# Machine-learning estimates for materials that may not exist

trigonal Ca3Mg2Cu2P4 (calcium magnesium copper phosphide) (space group P-3m1); ML-DFT-HSE06; predicted least direct gap: 1.63 eV
SiSb (space group P63/mmc); ML-DFT-r2SCAN; magnetic moment: 0.000 μB per atom
Cr2F7 (space group C2/c); ML-r2SCAN+U; Poisson ratio: 0.178
Ca2MgPd4Sn3 (space group P-4m2); ML-DFT-r2SCAN; cohesive energy with spin-orbit coupling: 3.85 eV/atom
triclinic Ir4Ge7 (iridium germanide) (space group P-1); ML-DFT-r2SCAN; spin polarisation at Fermi level: 11 %
orthorhombic Rh-Y compound RhY (space group Pnma); ML-DFT-r2SCAN; reflectance (550 nm): 56.2 %
rhombohedral Ba8As3PBr4 (space group R-3m); ML-r2SCAN with spin–orbit coupling; valence spin splitting coefficient α: 0.0000 eV Å
rhombohedral Pt3CaB (platinum calcium boride) (space group R-3c); ML-DFT-r2SCAN (remark: probably metallic, and in good metals electrons carry most of the heat); minimum lattice thermal conductivity: 0.697 W/(m K)
YCuMgSe3 (space group P21/m), at 300 K; ML-DFT-r2SCAN; frequency below which heat is carried (50%): 38.1 cm-1
monoclinic SrMn(SeO3)2 (space group P21/c); ML-r2SCAN with spin–orbit coupling; conduction spin splitting: 0.0 meV
orthorhombic LaAl4Ge3Mo4C2 (space group Fmmm); ML-DFT-r2SCAN; elastic constant (C33): 290 GPa
tetragonal KInO2 (potassium indium oxide) (space group I41/amd); ML-DFT-r2SCAN; vibrational free energy (600 K): -91 meV/atom
Ca2BaN2 (space group P21/c); ML-DFT-r2SCAN; highest longitudinal phonon frequency at gamma: 515 cm-1
monoclinic Ca4SnGeS7 (space group Cc); ML-r2SCAN and r2SCAN+rVV10; refractive index: 2.47
Nb3RhMn2 (space group P4/mmm); ML-DFT-r2SCAN; universal anisotropy index: 0.53
orthorhombic La-Mn-Fe-Pd compound LaMn3Fe10Pd2 (space group Fmmm); ML-DFT-r2SCAN; cohesive energy with spin-orbit coupling: 4.27 eV/atom